A fitted model's guesses for real and hypothetical materials (not first-principles results)

Calculations on KSc$_{7}$In$_{8}$C$_{2}$Cl$_{11}$ (No. 121) with ML-r²SCAN yield an electron-phonon resistivity at 300 K of 73 μΩ-cm.